| Formula | Symmetry | System | Theory | Remark | Result |
|---|---|---|---|---|---|
| Na3MoO3F3 | R3 | molybdenum vacancy defect (Vac_Mo) | ML-r2SCAN with HSE06 band edges | further charges may be stable | trap level E_t − E_v (0/-) 3.32 eV |
| YCuS2 | P2_12_12_1 | - | ML-DFT (r2SCAN) | without LO-TO splitting | ω_max(Γ) 350 1/cm |
| CaHfFeSi9Pt4 | I4_1/amd | - | ML-DFT (r2SCAN) | - | formation energy per atom -0.61 eV atom⁻¹ |
| amorphous boron zinc hafnium oxide (Zn/(B+Zn+Hf) = 0.14, Hf/(B+Zn+Hf) = 0.03) | - | - | ML-DFT (r2SCAN) | a learned potential made the glass | static k value 5.00 |
| InGa3N4(010) [wurtzite (11-20)]/hexagonal MoTe2(0001) heterointerface | - | - | ML-r2SCAN+rVV10 with HSE06 band edges | - | valence-band offset (InGa3N4 minus MoTe2) -0.64 eV |
| CsLiAl4Sb2Te4 | I-4m2 | - | ML-r2SCAN+rVV10 | - | shear modulus 20.0 GPa |
| amorphous Si58Y38Ti4 oxide | - | - | an ML model of a learned potential | - | volumetric mass density 3.43 g/cm3 |
| CdCaSe2 | I-42d | antisite selenium on the calcium sublattice (Se_Ca) | ML-hybrid DFT (HSE06) | further charges may be stable | trap level E_t − E_v (+/0) 0.72 eV |